formula & symmetry & functional & remark & result \\
\hline
tetragonal AgLaOS(001) with a tetragonal TaP(001) overlayer, lattice match 4 & - & ML-r2SCAN+rVV10 with HSE06 band edges & this method failed a lab check & electron barrier height 0.59 eV \\
NaSeH & #11 & ML-hybrid DFT (HSE06) & - & estimated band gap 3.46 eV \\